Properties predicted by machine learning for possibly hypothetical materials (not simulated directly):

ML-r2SCAN+rVV10 shifted to the HSE06 gap run on K4NaBr5 (space group I4) finished: Abbe's number = 37.9
ML-r2SCAN+rVV10 shifted to the HSE06 gap run on rhombohedral SrGa2O(BO3)2 (space group R-3c, No. 167) finished: Abbe's number = 60.1
ML-r2SCAN shifted to the HSE06 gap run on Rb2Mo2O7 (space group P-1) finished: Abbe's number = 28.4
ML-r2SCAN shifted to the HSE06 gap run on triclinic Rb3PdNb4(PO4)8 (space group P1, No. 1) finished: Abbe's number = 22.2
ML-r2SCAN+U shifted to the HSE06 gap run on cubic Cs2ThI3Cl3 (space group Fm-3m, No. 225) finished: Abbe's number = 25.2
ML-r2SCAN shifted to the HSE06 gap run on KGaBeF6 (space group P21/m) finished: Abbe's number = 119
ML-r2SCAN+rVV10 shifted to the HSE06 gap run on monoclinic CsTlCu2ZrTe4 (space group P2, No. 3) finished: Abbe's number = 5.94
ML-r2SCAN shifted to the HSE06 gap run on monoclinic Na2Sm6O9F2 (space group Cc, No. 9) finished: Abbe's number = 44.4
ML-r2SCAN shifted to the HSE06 gap run on rhombohedral BaReSbO7 (space group R-3, No. 148) finished: Abbe's number = 23.0
ML-r2SCAN+rVV10 shifted to the HSE06 gap run on triclinic PdH2Br4 (space group P-1, No. 2) finished: Abbe's number = 7.2
ML-r2SCAN+rVV10 shifted to the HSE06 gap run on orthorhombic RbN2H5S2O6 (space group P2_12_12_1, No. 19) finished: Abbe's number = 82
ML-r2SCAN+rVV10 shifted to the HSE06 gap run on monoclinic Rb2BeBr4 (space group P2_1/m, No. 11) finished: Abbe's number = 42.0